Compound  Symmetry  Case  Functional  Remark  Result
Au(001) on Li2O(110) (antifluorite structure)  -  -  ML-r2SCAN+rVV10 with HSE06 band edges  -  barrier height ΦBn 4.2 eV
Pnma Ru4Si3(001) on Pnnm In4Se3(010)  -  -  ML-r2SCAN+rVV10 with HSE06 band edges  this method failed a lab check  barrier height ΦBn 0.1 eV
RbNa2BO3  P42/mnm  at 300 K  ML-r2SCAN  -  isotopically pure lattice thermal conductivity 2.1 W/m·K
PbSn0.5Ti0.5O3/SrHfO3 heterostructure, (001) orientation, at the in-plane lattice constant of NaNbO3  -  -  an ML model of a dielectric-dependent hybrid + SOC  this method failed a lab check  ΔEv (PbSn0.5Ti0.5O3 relative to SrHfO3) 1.2 eV
La4NiPd3  Pmm2  (011) face  ML-r2SCAN  -  workfunction 2.7 eV
LiFeIr3Al  P3m1  (0001) surface  ML-r2SCAN  -  surface energy σ 2.5 J m-2
Ca2YW2O8(VO4)  I41/a  -  ML-r2SCAN  -  CBM effective mass 5 m₀
glassy Se-Te-Sb (34 at.% Te and 8 at.% Sb, balance Se)  -  -  ML-r2SCAN  a learned potential made the glass  static relative permittivity 24
HoMgB5O10  Ibam  -  ML-r2SCAN  -  bulk elastic modulus 150 GPa
HfO2  P21/c  niobium atom occupying a hafnium lattice site (Nb_Hf)  ML-r2SCAN with HSE06 band edges  further charges may be stable  ε(0/-) − Ev 4.3 eV
Sr3Tb8Mg4Au6  P4/mmm  -  ML-r2SCAN  -  bulk elastic modulus 48 GPa
Sr10CaMnO12  Cmc21  calculated at 300 K  ML-r2SCAN+rVV10  -  isotopically pure lattice thermal conductivity 4 W/m·K